Surrogate-model predictions

compound & functional & remark & work of separation [J/m²] \\
\hline
Pnma SrCaSi(100) on Pm-3m Ca3PN(100) & ML-estimated r2SCAN+rVV10 & - & 1.33 \\
SrVO$_3$ (110) (cubic perovskite structure) with a CuZn (110) overlayer & ML-estimated r2SCAN+rVV10 & this method has passed no lab check, and failed one on pairs that react & 0.91 \\
Pnma Pt$_2$Ge$_3$ (201) grown on I4/mmm ZrH$_2$ (101) & ML-estimated r2SCAN+rVV10 & - & 2.33 \\
Pm-3m HfRu(111) on Pmmn RuB2(110) & ML-estimated r2SCAN+rVV10 & - & 4.46 \\
Pnnm Zr$_2$Se (010) grown on P$\bar{3}$m1 CaMg$_2$N$_2$ (0001) & ML-estimated r2SCAN+rVV10 & this method failed a lab check: work of separation & 1.74 \\
C2/m NbTe2(20-1) on I41/amd CaCrO4(100) & ML-estimated r2SCAN+rVV10 & this method failed a lab check: work of separation & 0.33 \\
P63/mmc Sm(0001) on I41/amd NbBO4(100) & ML-estimated r2SCAN+rVV10 & this method failed a lab check: work of separation & 3.05 \\
P63/mmc Hf(10-10) on Im-3m Ta(110) & ML-estimated r2SCAN+rVV10 & - & 4.32 \\
Pnma PtSi (101) grown on Fm$\bar{3}$m ZrC (100) & ML-estimated r2SCAN+rVV10 & - & 2.63 \\
Pm-3m ThTe(111) on P3221 SiO2(10-10) & ML-estimated r2SCAN+rVV10 & this method failed a lab check: work of separation & 3.23 \\
F$\bar{4}$3m VFeSb (110) grown on Pnma Sb$_2$Se$_3$ (101) & ML-estimated r2SCAN+rVV10 & - & 1.85 \\
Fm$\bar{3}$m TiN (100) grown on Pbcn Rh$_2$S$_3$ (100) & ML-estimated r2SCAN+rVV10 & this method failed a lab check: work of separation & 1.42 \\